A fitted model's guesses for known or invented materials (not first-principles results):

| Compound | Space group | Method | Mean atomic volume [Å3/atom] |
|---|---|---|---|
| Mo1 Nb1 Ta1 Ti1 | P-1 | ML-r2SCAN | 17.0 |
| Ca1 Pd2 Si1 Sr1 | P4mm | ML-r2SCAN | 23.4 |
| Na1 S1 Se1 Y1 | P-1 | ML-r2SCAN+rVV10 | 23.8 |
| Al1 F2 O2 Sn1 | C2/c | ML-r2SCAN | 11.9 |
| La3 Sc2 | I4/mmm | ML-r2SCAN | 32.6 |
| Ag1 O2 Sc1 | P2/c | ML-r2SCANh | 13.4 |
| LiBa3SbO6 | R-3c | ML-r2SCAN+rVV10 | 15.7 |
| Au1 In4 Zn1 | P222 | ML-r2SCAN | 23.0 |
| Sr5YPd6 | Cmmm | ML-r2SCAN | 24.9 |
| Ag2 In1 O6 Sb1 | P1 | ML-r2SCAN+rVV10 | 12.7 |
| Co2 In1 Mn1 | Fm-3m | ML-r2SCAN | 13.3 |
| Al2 Co12 Cs3 P18 Sc3 | Ima2 | ML-r2SCAN | 16.9 |